Task: estimate the ML-r²SCAN+rVV10 shifted to the HSE06 gap result for Cu3LaNp2S6 (space group C2/m).
Answer: predicted absorption onset energy minus bandgap 0.19 eV

Q: What does ML-r2SCAN give for IrRhZn₆ (space group P4/mmm)?
A: The CIELAB lightness L* is 78.